Compound; Space group; Theory; E_form (SOC) [eV/atom]
Ag3PbNp2O9; P-3m1, no. 164; ML-r2SCAN; -1.86
Ba3PdIrO6; C2/c; ML-r2SCAN; -2.07
Zn3TeSe2; Cc, no. 9; ML-r²SCAN+rVV10; -0.72
La4Ir5Au2; P2/m; ML-r2SCAN; -0.71